Learned estimates of DFT results for known or invented materials (not calculations):

[ML-r2SCAN, quasi-harmonic to first order] NiTiCr in Pccm: mean linear thermal expansion coefficient at room temperature from r2SCAN = 10 ppm/°C